Compound  Space group  Method  Remark  Result
RhTe$_{2}$  P$\bar{3}$m1  ML-PBEsol+SOC  -  phonon-limited resistivity at 300 K 31 μΩ cm
N17H17FO2  C2/c  ML-r2SCAN+rVV10  -  hole mass 17 m_e
1L Sb$_{2}$Te$_{3}$/Zn(10$\bar{1}$0)  -  ML-r2SCAN+rVV10 with HSE06 band edges  this method failed a lab check  electron barrier -0.1 eV
Li6SeO6  R-3  ML-r2SCANh  -  formation energy -1.8 eV per atom